Estimated by a model fitted to DFT

Within surrogate HSE06, the S-C pair (S(O)–C(i)) in monoclinic HfO2 (P21/c) (remark: shallow levels aren't counted) is found to have a transition level ε(0/+2) measured from the VBM of 2.97 eV.
The Ru-S pair (RuC–SC) in 4H-SiC was studied in estimated HSE06 (remark: shallow levels aren't counted), where its transition level ε(+1/+2) measured from the VBM equals 1.89 eV.
The Cl-Li pair (Cl(O)–Li(i)) in monoclinic ZrO2 was studied in surrogate HSE06, where its association energy for Cl(O) (q = 0) + Li(i) (q = +1) → (Cl(O)–Li(i)) (q = +1) (energy released on pairing) equals 0.18 eV.